Machine-learning estimates, not calculations

We ran ML-r2SCAN+rVV10 on titanium digermanide (001) [Fddd] on a TiAlN₂ (110) [P4/mmm] [rock salt (100)] substrate and found that its work of separation is 1.58 J/m².
We ran ML-r2SCAN+rVV10 on P63/mmc Hf(0001) on Pnma LaGaO3(100) (remark: this method failed a lab check: work of separation) and found that its work of separation is 3.52 J/m².
We ran ML-r2SCAN+rVV10 on TaNi₃ (001) [Pmmn] on an AlGaN₂ (010) [Pmc2₁] [wurtzite (10-10)] substrate (remark: this method failed a lab check: work of separation) and found that its work of separation is 2.81 J/m².
When Fm-3m BaF2(111) on P-3m1 Ba5Nb4O15(0001) is calculated with ML-r2SCAN+rVV10, the work of separation is 0.43 J/m².
We ran ML-r2SCAN+rVV10 on zirconium (101̄1) [P6₃/mmc] on a dicalcium silicate (010) [Pnma] substrate (remark: this method failed a lab check: work of separation) and found that its work of separation is 1.55 J/m².
We ran ML-r2SCAN+rVV10 on Nb₅B₆ (010) [Cmmm] on a zirconium nitride (100) [Fm3̄m] substrate and found that its work of separation is 5.53 J/m².
We ran ML-r2SCAN+rVV10 on hafnium triselenide (001) [P2₁/m] on a barium telluride (100) [Fm3̄m] substrate and found that its work of separation is 0.32 J/m².
When antimony (011̄5) [R3̄m] on a Nb₃Te₄ (101̄0) [P6₃/m] substrate is calculated with ML-r2SCAN+rVV10, the work of separation is 0.76 J/m².
We ran ML-r2SCAN+rVV10 on osmium (101̄1) [P6₃/mmc] on a SrSn (001) [Cmcm] substrate and found that its work of separation is 2.47 J/m².
When P6/mmm MgB2(10-11) on P63/mmc Re(10-11) is calculated with ML-r2SCAN+rVV10, the work of separation is 4.45 J/m².
When R-3m RbErO2(10-14) on R-3m YOF(0001) is calculated with ML-r2SCAN+rVV10, the work of separation is 0.59 J/m².
We ran ML-r2SCAN+rVV10 on Pnma Ru4Si3(010) on P63/mmc AlTi4N3(0001) and found that its work of separation is 5.3 J/m².
When I4/mmm Sr2TiO4(001) on P-43m Cu3TaS4(100) is calculated with ML-r2SCAN+rVV10, the work of separation is 1.03 J/m².
When I4/mcm W5Si3(101) on P63/mmc Tc(10-11) is calculated with ML-r2SCAN+rVV10, the work of separation is 5.28 J/m².
When YRh₂ (100) [Fd3̄m] on a LaGa₂ (101̄2) [P6/mmm] substrate is calculated with ML-r2SCAN+rVV10, the work of separation is 2.74 J/m².
We ran ML-r2SCAN+rVV10 on calcium sulfate (001) [Cmcm] on a neodymium phosphate (001) [P2₁/c] substrate and found that its work of separation is 0.82 J/m².